Neither calculated nor measured, every value below is a machine-learned model's estimate of what the named method would find. Some random noise has been added.

Within surrogate HSE06, the binding energy (energy released when two neutral defects form a neutral pair) for an extra Ru atom between lattice sites paired with Br at a site normally held by S at nearest-neighbour distance in zinc-blende ZnS comes to 0.5 eV.
As for the 1NN complex of the C_Se substitutional defect with As substituting for W in monolayer WSe2, the neutral-pair binding energy (positive when the pair is more stable than its separate neutral parts) with surrogate HSE06 comes out at 1.06 eV.
For C at an interstitial site as a nearest neighbour of one vanadium atom in place of a host Ge atom in rutile GeO2, we find the surrogate HSE06 pair dissociation energy (energy needed to split the neutral pair into isolated neutral defects) to be 1.5 eV.
We report the surrogate HSE06 neutral complex binding energy for one Cu atom adsorbed on the sheet immediately neighbouring a single Hf atom replacing Mo in monolayer MoSe2 as 2.0 eV.
The neutral complex binding energy for the nearest-neighbour configuration of one H atom in place of a host C atom and an interstitial Ni atom in 4H-SiC, according to surrogate HSE06, is about 4.7 eV.
Surrogate HSE06 puts the association energy (energy released on pairing, with all species neutral) for the nearest-neighbour configuration of Cl at a site normally held by N and the As-on-N substitution in BN (F-43m) at about 0.9 eV.
For the neutral binding energy (referenced to the two isolated neutral defects, positive if pairing is favoured) of a pair of adjacent defects in bixbyite In2O3 comprising Al occupying one In site and Ta at a site normally held by In, surrogate HSE06 yields about 0.17 eV.
The table lists the surrogate HSE06 binding energy (neutral pair relative to its separate neutral parts, positive if bound) for the nearest-neighbour pair of one B atom adsorbed on the sheet and Au occupying one W site in monolayer WSe2 as 2.9 eV.
As for In substituting for N immediately neighbouring Bi occupying one O site in orthorhombic Si2N2O, the defect-pair binding energy (all species neutral, positive for attraction) with surrogate HSE06 comes out at about 1.6 eV.
Density functional theory with surrogate HSE06 puts the binding energy (energy released when two neutral defects form a neutral pair) for substitutional Co on the Mo site as a nearest neighbour of a single Sn atom replacing Mo in bulk 2H-MoS2 at 0.5 eV.
The surrogate HSE06 prediction for the pair binding energy (energy of the isolated neutral defects minus that of the neutral pair) of the H_i defect and a single Ba atom replacing Ga in adjacent positions in the GaN (P63mc) lattice is 3.0 eV.
If you need the defect-defect binding energy for an extra B atom between lattice sites directly beside Si occupying one O site in In2O3 (remark: all defects neutral), surrogate HSE06 gives 0.43 eV.
